Estimated by a model fitted to DFT

At the ML-estimated r²SCAN+rVV10 level, the Cr (110)/Hf₂S (0001) interface shows a work per unit area to separate the interface into two free surfaces of 3.41 J/m2.

According to ML-estimated r²SCAN+rVV10, CuPd(110) on Sr-ended SrHfO3(010) (orthorhombic perovskite structure) (remark: this method failed a lab check: a work of adhesion's change between two substrates) has a reversible work per unit area to separate the interface into two free surfaces of 1.14 J/m2.

According to ML-estimated r²SCAN+rVV10, Pmmn Ag3Sn(100) on P63/mmc NiSb(10-10) has a work per unit area to separate the interface into two free surfaces of 1.31 J/m2.

At the ML-estimated r²SCAN+rVV10 level, the NbGe₂ (0001)/In₂Ge₂O₇ (010) interface (remark: this method failed a lab check: work of separation) shows a work per unit area to separate the interface into two free surfaces of 1.83 J/m2.

According to ML-estimated r²SCAN+rVV10, a Pb (001)/ZrSi (111) (FeB type) stack (remark: this method has passed no lab check, and failed one on pairs that react) has a reversible work per unit area to separate the interface into two free surfaces of 1.38 J/m2.

At the ML-estimated r²SCAN+rVV10 level, the Au (111)/OsSb₂ (010) interface (remark: this method failed a lab check: work of separation) shows a work per unit area to separate the interface into two free surfaces of 1.5 J/m2.

At the ML-estimated r²SCAN+rVV10 level, a Rh (111)/Ta₂C (0001) (anti-CdI2 type) stack (remark: this method has passed no lab check, and failed one on pairs that react) shows a reversible work per unit area to separate the interface into two free surfaces of 6.36 J/m2.

At the ML-estimated r²SCAN+rVV10 level, the Au (111)/MgTi₂O₅ (001) interface (remark: this method failed a lab check: work of separation) shows a work per unit area to separate the interface into two free surfaces of 0.73 J/m2.

At the ML-estimated r²SCAN+rVV10 level, Pm-3m CsPbCl3(110) on C2/m Gd3BiO3(100) shows a work per unit area to separate the interface into two free surfaces of 0.55 J/m2.

According to ML-estimated r²SCAN+rVV10, Fm-3m Pb(100) on Pnma YScO3(100) (remark: this method failed a lab check: work of separation) has a work per unit area to separate the interface into two free surfaces of 0.6 J/m2.

According to ML-estimated r²SCAN+rVV10, Fm-3m PtSn2(110) on Fm-3m Cu(111) has a work per unit area to separate the interface into two free surfaces of 2.13 J/m2.

At the ML-estimated r²SCAN+rVV10 level, F-43m InP(111)A on P63/mmc CaIn2P2(0001) shows a work per unit area to separate the interface into two free surfaces of 1.38 J/m2.

According to ML-estimated r²SCAN+rVV10, the DyH₂ (110)/K₂O (110) interface (remark: this method failed a lab check: work of separation) has a work per unit area to separate the interface into two free surfaces of 1.01 J/m2.

According to ML-estimated r²SCAN+rVV10, F-43m CdTe(110) on Fm-3m Rb2O(110) has a work per unit area to separate the interface into two free surfaces of 0.94 J/m2.

At the ML-estimated r²SCAN+rVV10 level, the Ho (0001)/Sr₂NBr (10-14) interface (remark: this method failed a lab check: work of separation) shows a work per unit area to separate the interface into two free surfaces of 1.2 J/m2.

At the ML-estimated r²SCAN+rVV10 level, the BaAg₅ (0001)/CeO₂ (111) interface (remark: this method failed a lab check: work of separation) shows a work per unit area to separate the interface into two free surfaces of 1.21 J/m2.

At the ML-estimated r²SCAN+rVV10 level, the YGe (111)/tetragonal YSi₂ (001) interface shows a work per unit area to separate the interface into two free surfaces of 1.9 J/m2.

At the ML-estimated r²SCAN+rVV10 level, F-43m InAs(110) on P63/mmc WS2(0001) shows a work per unit area to separate the interface into two free surfaces of 0.24 J/m2.

At the ML-estimated r²SCAN+rVV10 level, P63/mmc Zr2InN(0001) on C2/m CuAl(001) shows a work per unit area to separate the interface into two free surfaces of 3.81 J/m2.

According to ML-estimated r²SCAN+rVV10, the Os (10-11)/Zr₂N₂S (0001) interface (remark: this method failed a lab check: work of separation) has a work per unit area to separate the interface into two free surfaces of 2.81 J/m2.

According to ML-estimated r²SCAN+rVV10, the MnIr (112)/B₆O (01-12) interface (remark: this method failed a lab check: work of separation) has a work per unit area to separate the interface into two free surfaces of 3.25 J/m2.

According to ML-estimated r²SCAN+rVV10, the NbIr (100)/Tm (10-11) interface has a work per unit area to separate the interface into two free surfaces of 4.37 J/m2.

At the ML-estimated r²SCAN+rVV10 level, the Zr₂Ni (110)/SrSb₂O₆ (11-20) interface (remark: this method failed a lab check: work of separation) shows a work per unit area to separate the interface into two free surfaces of 4.76 J/m2.

According to ML-estimated r²SCAN+rVV10, a V (110)/TaN-terminated Ta₂N (11−21) (ε-Fe2N type) stack (remark: this method has passed no lab check, and failed one on pairs that react) has a reversible work per unit area to separate the interface into two free surfaces of 4.62 J/m2.